Surrogate-model predictions

Calculations on the nearest-neighbour pair of one Li atom in place of a host Al atom and the Zn_Al substitutional defect in alpha-Al2O3 with ML-estimated HSE06 yield a fixed-charge binding energy (q = -3) of -0.94 eV.